amorphous Ni47Mo28B20Al5 / ML-r2SCAN (remark: a learned potential made the glass; the modulus is about 15% above a fully relaxed glass's) / modulus of elasticity 173 GPa
amorphous Sn42In42C16 oxide / ML-r2SCAN+rVV10 (remark: a learned potential made the glass) / modulus of elasticity 108 GPa
non-crystalline B0.23C0.24H0.53 (mass density 2.298 g cm⁻³) / ML-r2SCAN+rVV10 (remark: a learned potential made the glass) / modulus of elasticity 303 GPa
non-crystalline HfO2-La2O3-SiO2 (molar ratio 64.7:17.6:17.6) / ML-r2SCAN+rVV10 (remark: a learned potential made the glass) / modulus of elasticity 108 GPa
amorphous Al46N27Si27 oxide / ML-r2SCAN+rVV10 (remark: a learned potential made the glass) / modulus of elasticity 90 GPa
amorphous Si63Bi28B9 oxide / ML-r2SCAN+rVV10 (remark: a learned potential made the glass) / modulus of elasticity 51.7 GPa
non-crystalline Y2O3-HfO2 (26.1 mol% HfO2, balance Y2O3) / ML-r2SCAN+rVV10 (remark: a learned potential made the glass) / modulus of elasticity 117 GPa
non-crystalline Te48Se41Ge11 / ML-r2SCAN+rVV10 (remark: a learned potential made the glass) / modulus of elasticity 16.7 GPa
amorphous W25As37S38 / ML-r2SCAN+rVV10 (remark: a learned potential made the glass) / modulus of elasticity 49.1 GPa
amorphous Zr74B26 oxynitride with 35% N / ML-r2SCAN+rVV10 (remark: a learned potential made the glass) / modulus of elasticity 134 GPa
non-crystalline Zr0.59Sr0.3Si0.11O0.89N0.54 / ML-r2SCAN+rVV10 (remark: a learned potential made the glass) / modulus of elasticity 100 GPa
non-crystalline Te39As29Se17Si15 / ML-r2SCAN+rVV10 (remark: a learned potential made the glass) / modulus of elasticity 17.0 GPa
non-crystalline Al2O3-B2O3-HfO2 (molar ratio 46.2:42.5:11.3) / ML-r2SCAN+rVV10 (remark: a learned potential made the glass) / modulus of elasticity 98 GPa
a-Co68B27C5 / ML-r2SCAN (remark: a learned potential made the glass; the modulus is about 15% above a fully relaxed glass's) / modulus of elasticity 202 GPa
amorphous Ga20Si17Al13S50 / ML-r2SCAN+rVV10 (remark: a learned potential made the glass) / modulus of elasticity 48.0 GPa
amorphous Ta50Co50 oxide / ML-r2SCAN+rVV10 (remark: a learned potential made the glass) / modulus of elasticity 95 GPa
a-Fe60B21Zr19 / ML-r2SCAN (remark: a learned potential made the glass; the modulus is about 15% above a fully relaxed glass's) / modulus of elasticity 144 GPa
amorphous Ge20Sb6Te51Se23 / ML-r2SCAN+rVV10 (remark: a learned potential made the glass) / modulus of elasticity 18.3 GPa
amorphous Al36Sn35Ca29 oxynitride with 17% N / ML-r2SCAN+rVV10 (remark: a learned potential made the glass) / modulus of elasticity 110 GPa
a-Co83Y17 / ML-r2SCAN (remark: a learned potential made the glass; the modulus is about 15% above a fully relaxed glass's) / modulus of elasticity 106 GPa
non-crystalline Al2O3-doped GeO2 (10.5 mol% Al2O3) / ML-r2SCAN+rVV10 (remark: a learned potential made the glass) / modulus of elasticity 52.3 GPa
non-crystalline B0.65Mg0.35O0.88N0.29 / ML-r2SCAN+rVV10 (remark: a learned potential made the glass) / modulus of elasticity 84 GPa
non-crystalline Se51Ge39Te10 / ML-r2SCAN+rVV10 (remark: a learned potential made the glass) / modulus of elasticity 21.5 GPa
amorphous Hf67Si23Al10 oxynitride with 28% N / ML-r2SCAN+rVV10 (remark: a learned potential made the glass) / modulus of elasticity 148 GPa